Estimated by a model fitted to DFT

Q: What does ML-HSE06 give for a nearest-neighbor pair of a Cu_i interstitial and S in place of one O atom in θ-Al2O3?
A: The stabilization energy of the pair in S_O(0) + Cu_i(-1) → S_O–Cu_i(-1) is 0.74 eV.

Task: estimate the ML-predicted HSE06 result for the Ag_Si-P_Si complex in Si-I.
Answer: energy lowering upon pairing, Ag_Si(-2) + P_Si(+1) → Ag_Si–P_Si(-1) 1.43 eV

Task: estimate the ML-estimated HSE06 result for Na substituting for Hf paired with substitutional In on the Hf site at nearest-neighbour distance in monoclinic HfO2 in P21/c (remark: shallow levels aren't counted).
Answer: transition level above valence band (-2/-4) 2.06 eV

Q: What does ML-estimated HSE06 give for a copper interstitial beside a scandium atom occupying a silicon site in alpha-quartz SiO2 in P3221?
A: The binding energy (positive if they attract) (Sc_Si(-1) + Cu_i(-1) → Sc_Si–Cu_i(-2)) is -0.11 eV.

Q: What does ML-estimated r2SCAN give for Sc_Si + V_Si complex in charge state 0 in SiC (4H)?
A: The kinetic barrier to long-range diffusion is 4.59 eV.

Q: What does estimated HSE06 give for the S-on-O substitution paired with the Sc_Ge substitutional defect at nearest-neighbour distance in rutile GeO2 (remark: shallow levels aren't counted)?
A: The ε(0/-1) above the valence band maximum is 1.52 eV.

Task: estimate the surrogate HSE06 result for a nearest-neighbor pair of a C_i interstitial and a Mg_Ga substitution in wurtzite GaN.
Answer: binding energy at E_F = mid-gap 1.08 eV

Task: estimate the ML-predicted r2SCAN result for substitutional O on the C sublattice diffusing with a C vacancy with charge 0 in diamond.
Answer: activation energy for migration 6.07 eV

Task: estimate the ML-estimated HSE06 result for Mg on Zr's site next to O on Zr's site in monoclinic ZrO2 (remark: shallow levels aren't counted).
Answer: charge transition level (+1/0) below the conduction band minimum 3.93 eV

Task: estimate the estimated HSE06 result for the Sb_Ga-Si_Ga complex in zinc-blende GaAs in F-43m.
Answer: binding energy of the +3 complex -0.56 eV

Q: What does surrogate HSE06 give for Br on N's site next to Na on B's site in h-BN in P63/mmc?
A: The neutral binding energy is 6.51 eV.

Task: estimate the estimated r2SCAN result for Ru migration by the interstitial mechanism in ZnS in F-43m (zinc-blende, charge +1).
Answer: migration barrier 0.71 eV

Q: What does surrogate r2SCAN give for interstitially diffusing Ta with charge +3 in BeO (wurtzite)?
A: The energy barrier for diffusion (excluding formation) is 2.29 eV.

Q: What does surrogate HSE06 give for Lu on In's site next to Zr on Ga's site in CuAu-I ordered InGaAs2 in P-4m2 (an ordered alloy)?
A: The complex binding energy with E_F at mid-gap is 0 eV.

Q: What does ML-predicted HSE06 give for the 1NN complex of an extra F atom between lattice sites with the V_O defect in bixbyite In2O3 in Ia-3?
A: The fixed-charge binding energy for v_O(+2) + F_i(-1) → v_O–F_i(+1) is 1.51 eV.

Task: estimate the ML-HSE06 result for a complex of O-site S and an interstitial vanadium atom in beta-gallia in C2/m, No. 12 (remark: shallow levels aren't counted).
Answer: trap level Et − Ev (+1/0) 3.9 eV

Q: What does estimated HSE06 give for substitutional lanthanum on the aluminum sublattice beside boron at an aluminum site in wurtzite AlN?
A: The binding energy in the neutral charge state is 0.59 eV.

Task: estimate the ML-predicted r2SCAN result for the Zn interstitial, q = +2 in β-Si3N4.
Answer: hopping barrier for long-range diffusion 0.03 eV